# Values estimated by a neural network for materials that may not exist (not calculations)

Ba7SrMn4Po4O24 in P21/c, at 300 K by ML-r2SCAN+U → isotopically pure lattice thermal conductivity 1.31 W/(m K)